## VB2(10-11) [P6/mmm]/Ag3PS4(010) [Pmn21] interface
ML-r2SCAN+rVV10 with HSE06 band edges results
remark: this method failed a lab check
n-type Schottky barrier: 1.1 eV

## WC(10-10) [P-6m2]/BaNb2O6(021) [C2221] interface
ML-r2SCAN+rVV10 with HSE06 band edges results
remark: this method failed a lab check
n-type Schottky barrier: 1.0 eV

## P63/mmc Ru(0001) on F-43m InSb(110)
ML-r2SCAN+rVV10 with HSE06 band edges results
remark: this method failed a lab check
n-type Schottky barrier: -0.4 eV

## ZrIr3(100) [Pm-3m]/GaP(110) [F-43m] interface
ML-r2SCAN+rVV10 with HSE06 band edges results
remark: this method failed a lab check
n-type Schottky barrier: 1.2 eV

## TaRu(101) [P4/mmm]/CoO(100) [Fm-3m] interface
ML-r2SCAN+rVV10 with HSE06 band edges results
remark: this method failed a lab check
n-type Schottky barrier: 2.0 eV

## ThSe(100) [Fm-3m]/GdAlO3(100) [Pnma] interface
ML-r2SCAN+rVV10 with HSE06 band edges results
remark: this method failed a lab check; 4f levels left out
n-type Schottky barrier: 2.0 eV

## P63/mmc Nb4AlC3(0001) on P4/nmm SrTiN2(001)
ML-r2SCAN+rVV10 with HSE06 band edges results
remark: this method failed a lab check
n-type Schottky barrier: 0.1 eV

## Pm-3m ZrRh3(100) on P63/mmc GaS(0001)
ML-r2SCAN+rVV10 with HSE06 band edges results
remark: this method failed a lab check
n-type Schottky barrier: 0.8 eV